ML estimates.

V4FePd6Rh in No. 65 / ML-DFT-r2SCAN / transverse sound speed 2.91 km/s
Pb2MnSiO6 in No. 225 / ML-r2SCAN+U and HSE06 / ionic permittivity 63
BiSF in No. 20 / ML-DFT-r2SCAN / hole polaron binding 81 meV
C8H11NO7 in P-1 / ML-r2SCAN + SOC / r2SCAN gap with the coupling 2.46 eV
Ba5Al2P6 in No. 55 / ML-r2SCAN+rVV10 / hole mass (along c) 0.42 m_e
SbAsSeF4 in No. 7 / ML-r2SCAN+rVV10 / elastic constant (C11) 30 GPa
AgNiO4 in No. 123 / ML-r2SCAN+U (remark: probably metallic, and in good metals electrons carry most of the heat) / minimum lattice thermal conductivity 1.33 W/(m K)
Ca2MnTiO6 in No. 225 / ML-r2SCAN+U / Poisson ratio 0.240